Estimated by a model fitted to DFT

| crystal | functional | remark | ideal work of separation [J/m²] |
|---|---|---|---|
| Ga(010)–C54-structured TiSi₂(111) interface | ML-estimated r2SCAN+rVV10 | this method has passed no lab check, and failed one on pairs that react | 1.63 |
| Cmcm LaRh(010) on I-4 Ni3P(110) | ML-estimated r2SCAN+rVV10 | - | 2.38 |